Estimated by a model fitted to DFT

Crystal  Method  Remark  Work of separation [J/m²]
fcc Ac(111)/cubic Ge(111) junction  ML-estimated r2SCAN+rVV10  this method failed a lab check: work of separation  2.7